Machine-learning estimates, not calculations

cubic indium phosphide (F-43m), substitutional Ba impurity at the In site paired with the In vacancy (BaIn–VIn) / ML-estimated HSE06 hybrid DFT (remark: shallow levels aren't counted) / trap level Et − Ev (0/+) 0.34 eV